Values estimated by a neural network for known or invented materials (not calculations):

## Li₂NpPuF₈ [No. 82]
ML-PBEsol+U results
ε_inf: 2.76

## Y₃Bi₂S [No. 71], (103) facet
ML-DFT-r2SCAN results
surface energy γ: 0.49 J/m2

## ZnSnSbAs [Cc]
ML-r2SCANh results
predicted electronic band gap: 0.64 eV

## amorphous Si50N27H16B7 at 2.479 g/cm³
ML-r2SCAN+rVV10 results
remark: a learned potential made the glass
E-modulus: 140 GPa

## Mg₁₆Sc₇TiMo₈O₄₈ [No. 42]
ML-r2SCAN+U results
elastic shear modulus: 84 GPa

## PtRu₄Al₃ [No. 229]
ML-DFT-r2SCAN results
elastic shear modulus: 120 GPa

## Ba₂CaMg₃ [No. 123], (100) facet
ML-DFT-r2SCAN results
E_ads(F) from r2SCAN: -2.98 eV

## Mo2NiC [P63/mmc], (10-10) surface
ML-DFT-r2SCAN results
E_ads(H) from r2SCAN: -0.86 eV

## Mo₃Zn₂N [No. 213]
ML-DFT-r2SCAN results
intrinsic resistivity at 300 K: 99 μΩ-cm

## ZnAg₂Al₅ [No. 123]
ML-DFT-r2SCAN results
bulk modulus: 96 GPa

## ordered Mg₁.₂Cd₀.₈SbS [No. 166]
ML-DFT-r2SCAN results
E_f: -0.86 eV atom⁻¹

## Ti3VO6 [Pc], (10-1) surface
ML-RPBE results
ΔE_Cl (RPBE): -1.80 eV

## KAgP₂F₁₂ [No. 9]
ML-DFT-r2SCAN results
ε(0): 4.88

## V5MoC6 [Pmma]
ML-DFT-r2SCAN results
elastic shear modulus: 229 GPa

## AlGaSb₂ (001) with a Nb₃In overlayer
ML-r2SCAN with HSE06 band edges results
remark: this method failed a lab check
Schottky barrier to the conduction band: 0.50 eV

## La₆Cu₆P₁₆S [No. 160]
ML-DFT-r2SCAN results
bulk modulus: 87 GPa